a-Si–Zr–O–N (33.3 at.% Si, 4.5 at.% Zr, 35.5 at.% O and 26.7 at.% N) by ML-r2SCAN+rVV10 (remark: a learned potential made the glass) -> energy of formation from the elements -2.1 eV per atom
Y2BiPd33Se7(0001) surface [No. 164] by ML-r2SCAN+rVV10 -> WF 5.2 eV
LaSc0.75Al0.25O3/Pb0.5Ca0.5HfO3 heterojunction grown on Ba0.5Sr0.5TiO3(001) by an ML model of a dielectric-dependent hybrid+SOC (remark: this method failed a lab check) -> band offset CBM(second layer) − CBM(first layer) -1.0 eV
C8H4F2O2 [No. 14] by ML-r2SCAN+rVV10 -> E_f -0.5 eV per atom